# Approximate values from a learned model for possibly hypothetical materials

Formula & Space group & Case & Theory & Migration barrier [eV] \\
\hline
Ca₃SiO & Pm3̄m & migration of the calcium vacancy, ion charge: 2, path: the easiest & ML-r2SCAN on a learned potential's paths & 0.65 \\
LiF3 & R-3m & F migration by the vacancy mechanism, charge: -1, path: the easiest & ML-r2SCAN on a learned potential's paths & 0.48 \\
Sc(SeO₃)Cl & Pnma & migration of the oxygen vacancy, ion charge: -2, path: the easiest & ML-r2SCAN on a learned potential's paths & 0.60 \\
Y20Ga2Cu15P3 & P-1 & Cu migration by the interstitial mechanism, charge: 1, path: the easiest & ML-r2SCAN on a learned potential's paths & 0.56 \\
SnGeO4 & I41/a & Sn migration by the interstitial mechanism, charge: 4, path: the easiest & ML-HSE06 on a learned potential's paths & 1.53 \\
Ni₃Mn & Fm3̄m & migration of the nickel vacancy, path: the easiest & ML-r2SCAN on a learned potential's paths & 1.11 \\
Hf₃ZrO & R3 & migration of the oxygen vacancy, path: the easiest & ML-r2SCAN on a learned potential's paths & 2.56 \\
CoLa₄GeS₈ & F4̄3m & cobalt hopping between interstitial positions, path: the easiest & ML-r2SCAN on a learned potential's paths & 0.77 \\